{"compound": "Ca2V15B4As3", "space_group": "#140", "method": "ML-DFT (r2SCAN)", "shear modulus μ [GPa]": 92}
{"compound": "strontium copper gallium silicide (SrCu2GaSi)", "space_group": "#44", "method": "ML-DFT (r2SCAN)", "predicted energy band gap [eV]": 0.00}